Output of a DFT surrogate for known or invented materials (not simulated directly):

Task: estimate the ML-r²SCAN result for the (20-1) surface plane of K2TiS3 [C2/c].
Answer: ionisation energy 4.78 eV

Task: estimate the ML-r²SCAN result for the (301) surface of cubic Lu$_{12}$SiO$_{20}$ [I23].
Answer: ionisation energy 5.60 eV

Q: What does ML-r²SCAN give for the (110) surface of tetragonal InAg$_{2}$BSe$_{4}$ [I-4]?
A: The ionisation energy is 5.71 eV.

Q: What does ML-r²SCAN+rVV10 give for the (110) surface of orthorhombic Al$_{4}$InAs$_{5}$ [C222$_{1}$]?
A: The ionisation energy is 5.59 eV.

Task: estimate the ML-r²SCAN+rVV10 result for the (001) surface of tetragonal CoAt$_{2}$ [I-42d].
Answer: ionisation energy 5.70 eV

Q: What does ML-r²SCAN give for the (11-1) surface of monoclinic RuAg$_{2}$Cl$_{6}$ [C2/m]?
A: The ionisation energy is 6.46 eV.

Task: estimate the ML-r²SCAN+rVV10 result for the (010) surface of monoclinic Zn$_{3}$TeS$_{2}$ [Cc].
Answer: ionisation energy 5.91 eV

Q: What does ML-r²SCAN give for the (01-15) surface plane of CaSnN2 [R-3m]?
A: The ionisation energy is 3.94 eV.

Task: estimate the ML-r²SCAN result for the (110) surface of orthorhombic Mg$_{2}$GeO$_{4}$ [Imma].
Answer: ionisation energy 5.98 eV

Task: estimate the ML-r²SCAN+rVV10 result for the (30-1) surface of monoclinic AlNdCdO$_{4}$ [C2] (remark: 4f levels left out).
Answer: ionisation energy 5.94 eV

Q: What does ML-r²SCAN+rVV10 give for the (0001) surface of rhombohedral Sb$_{2}$SeS$_{2}$ [R-3m]?
A: The ionisation energy is 5.97 eV.

Q: What does ML-r²SCAN give for the (101) surface of tetragonal Y$_{3}$GeN$_{4}$F [I4/mcm]?
A: The ionisation energy is 4.70 eV.

Task: estimate the ML-r²SCAN+rVV10 result for the (001) surface of Bi2Mg9Te6 [C2].
Answer: ionisation energy 5.23 eV

Task: estimate the ML-r²SCAN+U result for the (10-10) surface of hexagonal Ta$_{7}$Li$_{3}$O$_{19}$ [P6$_{3}$/m].
Answer: ionisation energy 7.39 eV

Q: What does ML-r²SCAN give for the (110) surface of tetragonal NdTeO$_{3}$Br [P4/nmm] (remark: 4f levels left out)?
A: The ionisation energy is 6.42 eV.

Task: estimate the ML-r²SCAN result for the (110) surface of cubic LiCs$_{2}$P$_{3}$O$_{6}$Se$_{3}$ [P2$_{1}$3].
Answer: ionisation energy 5.64 eV

Q: What does ML-r²SCAN give for the (011) surface of orthorhombic CrMgO$_{4}$ [Cmcm]?
A: The ionisation energy is 7.94 eV.

Q: What does ML-r²SCAN+rVV10 give for the (10-11) surface of Rb6SBr4 [R-3c]?
A: The ionisation energy is 3.23 eV.

Q: What does ML-r²SCAN give for the (100) surface of monoclinic BaS$_{2}$C$_{2}$N$_{2}$ [C2/c]?
A: The ionisation energy is 6.76 eV.

Task: estimate the ML-r²SCAN result for the (100) surface of tetragonal Ag$_{2}$SrSe$_{2}$ [I4$_{1}$/amd].
Answer: ionisation energy 5.13 eV

Q: What does ML-r²SCAN give for the (101) surface of tetragonal Al$_{4}$ThC$_{4}$ [P4/n]?
A: The ionisation energy is 3.97 eV.

Q: What does ML-r²SCAN+rVV10 give for the (0001) surface of rhombohedral BaTl$_{2}$S$_{2}$ [R-3m]?
A: The ionisation energy is 4.59 eV.

Task: estimate the ML-r²SCAN+U result for the (010) surface of monoclinic NbMg$_{6}$O$_{8}$ [P2/c].
Answer: ionisation energy 2.74 eV

Task: estimate the ML-r²SCAN result for the (01-12) surface of 1:2 ordered perovskite Nb$_{2}$NiBa$_{3}$O$_{9}$.
Answer: ionisation energy 5.33 eV

Task: estimate the ML-r²SCAN result for the (0001) surface of hexagonal NbKO$_{2}$ [P6$_{3}$/mmc].
Answer: ionisation energy 2.65 eV

Q: What does ML-r²SCAN give for the (001) surface of orthorhombic MnMgB$_{14}$ [Imma]?
A: The ionisation energy is 4.21 eV.

Q: What does ML-r²SCAN give for the (11-20) surface of rhombohedral VBi$_{3}$O$_{6}$ [R-3]?
A: The ionisation energy is 3.48 eV.

Q: What does ML-r²SCAN+rVV10 give for the (10-10) surface of hexagonal Hg$_{2}$NaO$_{2}$Cl [P6$_{2}$22]?
A: The ionisation energy is 6.06 eV.

Task: estimate the ML-r²SCAN result for the (110) surface of orthorhombic SnIn$_{2}$O$_{5}$ [Cmcm].
Answer: ionisation energy 6.75 eV

Task: estimate the ML-r²SCAN result for the (110) surface of Ga$_{3}$Sc$_{2}$Gd$_{3}$O$_{12}$ garnet.
Answer: ionisation energy 5.55 eV

Q: What does ML-r²SCAN give for the (110) surface of orthorhombic SnGa$_{2}$CdN$_{4}$ [Pmn2$_{1}$]?
A: The ionisation energy is 5.41 eV.

Q: What does ML-r²SCAN give for the (12-32) surface of rhombohedral Zn$_{5}$MgSiO$_{8}$ [R32]?
A: The ionisation energy is 6.04 eV.